Learned estimates of DFT results for materials that may not exist (not first-principles results).

We ran ML-r2SCAN+U on Na<sub>3</sub>LiCrGeO<sub>6</sub> (C2) and found that its hole mass is 7.2 m_e.
When GdSi2 on GaP(001) is calculated with ML-r2SCAN meta-GGA, the interface energy is -0.28 J/m².
When a-Sr<sub>0.82</sub>Sn<sub>0.14</sub>Al<sub>0.04</sub>O<sub>x</sub> is calculated with ML-r2SCAN meta-GGA (remark: a learned potential made the glass), the static dielectric constant is 13.6.
When a Hg-site vacancy in Cu<sub>2</sub>HgSiO<sub>2</sub>S<sub>2</sub> (C2) (under the most favorable growth conditions for the defect) is calculated with ML-r2SCAN with HSE06 band edges (remark: further charges may be stable), the formation energy with Fermi level in mid gap is 1.26 eV.
We ran ML-r2SCAN and r2SCAN+rVV10 on Na<sub>2</sub>MgGeSe<sub>4</sub> (I-42m) and found that its electronic permittivity is 5.33.
We ran ML-HSE06 + SOC on ZnSSe (Se content 81.25%)/AlGaAs (Al content 18.75%), pseudomorphic on Al<sub>0.9375</sub>Ga<sub>0.0625</sub>As(001) (remark: this method failed a lab check) and found that its electron barrier from the first layer into the second is 0.03 eV.
We ran ML-r2SCAN+rVV10 on C<sub>14</sub>H<sub>10</sub>CuN<sub>6</sub>S<sub>4</sub> (Cc) and found that its hole mass is 11.8 m_e.
We ran ML-r2SCAN meta-GGA on Sr4Tb10Bi8PbO32 (P1) and found that its hole mass is 3.4 m_e.
When the (101) surface of Ni5Ga2La (I4/mcm) is calculated with ML-r2SCAN meta-GGA, the work function is 3.58 eV.
We ran ML-HSE06 hybrid DFT on MnScF<sub>5</sub> (C2/c) and found that its electronic permittivity is 2.21.
When amorphous Sc59Ta41 at 1.839 g/cm³ is calculated with ML-r2SCAN+rVV10 (remark: a learned potential made the glass), the formation energy is 0.28 eV/atom.
We ran ML-r2SCAN meta-GGA on the (010) surface of jagüéite (Cu<sub>2</sub>Pd<sub>3</sub>Se<sub>4</sub>) and found that its work function is 5.33 eV.
When MgZrS<sub>3</sub>O<sub>12</sub> (Pna2<sub>1</sub>) is calculated with ML-r2SCAN meta-GGA, the hole mass is 15.8 m_e.
When amorphous Ge80Ag13Zn7 oxide is calculated with ML-r2SCAN+rVV10 (remark: a learned potential made the glass), the density is 4.44 g/cm³.
When an O-site vacancy in Ca<sub>4</sub>ScO(BO<sub>3</sub>)<sub>3</sub> (Cm) is calculated with ML-r2SCAN with HSE06 band edges (remark: further charges may be stable), the transition level above valence band (+1/0) is 4.45 eV.
We ran ML-HSE06 + SOC on InGaAs (In content 50%)/InGaSb (In content 12.5%), pseudomorphic on InP(001) (remark: this method failed a lab check) and found that its hole barrier from the first layer into the second is -0.88 eV.
We ran ML-r2SCAN meta-GGA on SrCa2LaAg2Ge2 (P-62m) and found that its phonon-limited resistivity at 300 K is 111 μΩ cm.
When the interface between CuPd(110) and fluorite-type PbF<sub>2</sub>(111) is calculated with ML-r2SCAN+rVV10 with HSE06 band edges, the electron barrier is 2.65 eV.
We ran ML-r2SCAN+rVV10 on a-La<sub>0.66</sub>N<sub>0.34</sub> (mass density 2.818 g cm⁻³) (remark: a learned potential made the glass) and found that its Young's modulus is 74 GPa.
We ran ML-DFT (PBEsol) on the (10-12) Mo<sub>2</sub>SnAs surface (P-6m2) and found that its surface energy is 1.70 J/m2.
When amorphous SiO2/HfO2 with an oxide layer of 75% Pr and 25% Al is calculated with ML-r2SCAN meta-GGA (remark: a learned potential made the glass; this method failed a lab check; the HfO2 is largely crystalline), the threshold shift is -0.479 V.
When a Li atom occupying a Zn lattice site in ZnAl<sub>2</sub>GeN<sub>4</sub> (I-42m) is calculated with ML-r2SCAN with HSE06 band edges (remark: further charges may be stable), the transition level above valence band (0/-1) is 0.97 eV.
When the GaF<sub>3</sub>(11-20)/Na<sub>2</sub>Se(110) heterojunction is calculated with ML-r2SCAN+rVV10 with HSE06 band edges, the valence offset (film less substrate) is -5.22 eV.
When the Cu<sub>3</sub>TaS<sub>4</sub>(110)/NiFe<sub>2</sub>O<sub>4</sub>(100) [spinel (110)] heterojunction is calculated with ML-r2SCAN+rVV10 with HSE06 band edges, the valence offset (film less substrate) is 0.62 eV.
When Al0.25Ga0.75P/Al0.75Ga0.25P on AlAs0.625P0.375(001) is calculated with ML-HSE06 + SOC (remark: this method failed a lab check), the hole barrier from the first layer into the second is 0.31 eV.
We ran ML-r2SCAN+rVV10 on PtGe<sub>2</sub>(110)/ThCu<sub>2</sub>P<sub>2</sub>(10-11) (remark: this method failed a lab check) and found that its work of separation is 1.21 J/m².
We ran ML-r2SCAN meta-GGA on Ta<sub>2</sub>MoFe<sub>3</sub> (R-3m) and found that its plasma frequency is 2.90 eV.
We ran ML-r2SCAN meta-GGA on the ScPd<sub>2</sub>Ga/GaAs(001) contact and found that its interface energy is 0.58 J/m².
We ran ML-HSE06 + SOC on GaAs/InAlAs (In content 12.5%), pseudomorphic on Ge(001) (remark: this method failed a lab check) and found that its electron barrier from the first layer into the second is 0.16 eV.
We ran ML-r2SCAN meta-GGA on SrBe<sub>6</sub>HgO<sub>8</sub> (Cm) and found that its electronic permittivity is 3.69.
We ran ML-r2SCAN meta-GGA on Ni alloyed with Cd (T = 700 K) and found that its free energy of segregation to grain boundaries is -0.72 eV.
We ran ML-r2SCAN+rVV10 on a-Al<sub>0.46</sub>Sn<sub>0.35</sub>Si<sub>0.19</sub>O<sub>1.77</sub> (remark: a learned potential made the glass) and found that its density is 4.38 g/cm³.